Estimated by a model fitted to DFT

According to ML-estimated r2SCAN+rVV10, the LaGa2 (0001)/GaP (111)B interface (remark: this method failed a lab check: work of separation) has a W_sep of 2.46 J/m^2.
At the ML-estimated r2SCAN+rVV10 level, the Mo5Si3 (110)/TaO2 (100) interface shows a W_sep of 2.07 J/m^2.
According to ML-estimated r2SCAN+rVV10, the Ca3BiN (110)/GaPO4 (10-12) interface has a W_sep of 1.86 J/m^2.
At the ML-estimated r2SCAN+rVV10 level, the HgIn (11-20)/Cr2AlC (10-10) interface shows a W_sep of 1.49 J/m^2.